Machine-learning estimates, not calculations

Crystal  Symmetry  System  Method  Remark  Result
zinc-blende gallium arsenide  F-43m, No. 216  interstitial Mn atom next to Li incorporated on the Ga sublattice  ML-HSE06  -  pairing energy (neutral defects, positive means attraction) 2.69 eV
cubic yttrium oxide  Ia-3, No. 206  Nb incorporated on the Y sublattice next to Na incorporated on the Y sublattice  surrogate HSE06  -  pairing energy ((Na<sub>Y</sub>–Nb<sub>Y</sub>)<sup>•</sup> from Na<sub>Y</sub>′ + Nb<sub>Y</sub><sup>••</sup>, positive means attraction) 0.87 eV
monoclinic zirconia  P2<sub>1</sub>/c, No. 14  Te incorporated on the O sublattice next to C incorporated on the Zr sublattice  estimated HSE06  shallow levels aren't counted  transition level (4+/2+) above E<sub>v</sub> 1.44 eV
periclase (magnesium oxide)  -  Ga incorporated on the Mg sublattice next to Ag incorporated on the Mg sublattice  ML-predicted HSE06  -  pairing energy ((Ag<sub>Mg</sub>–Ga<sub>Mg</sub>)′′ from Ag<sub>Mg</sub>′ + Ga<sub>Mg</sub>′, positive means attraction) -0.21 eV
4H-SiC  P63mc  As on C's site next to Mg on Si's site  ML-HSE06  shallow levels aren't counted  double donor level (2+/+) above E<sub>v</sub> 0.02 eV
zinc-blende ZnSe  F-43m, No. 216  Ti incorporated on the Zn sublattice next to Sb incorporated on the Zn sublattice  ML-HSE06  shallow levels aren't counted  double donor level (2+/+) above E<sub>v</sub> 1.21 eV
tungsten disulfide  P6<sub>3</sub>/mmc, No. 194  Ga interstitial migration, bulk 2H, charge state +1  ML-HSE06  -  migration barrier 1.27 eV
monoclinic HfO2  P21/c  Lu on Hf's site next to interstitial C  surrogate HSE06  -  pairing energy (Fermi level at the host's own trapped hole's level, positive means attraction) 0.7 eV
wurtzite GaN  P63mc  Y on Ga's site next to interstitial F  estimated HSE06  -  pairing energy (neutral defects, positive means attraction) 0.71 eV
3C-gallium phosphide  -  Zr incorporated on the Ga sublattice next to Zn incorporated on the Ga sublattice  ML-predicted HSE06  -  pairing energy (neutral defects, positive means attraction) 2.26 eV
B4 zinc oxide  -  interstitial Fe atom next to Sr incorporated on the Zn sublattice  ML-HSE06  shallow levels aren't counted  triple donor level (3+/2+) above E<sub>v</sub> 0.27 eV
zircon (ZrSiO<sub>4</sub>)  -  Y incorporated on the Si sublattice next to P incorporated on the Zr sublattice  ML-estimated HSE06  shallow levels aren't counted  donor level (+/0) below E<sub>c</sub> 5.49 eV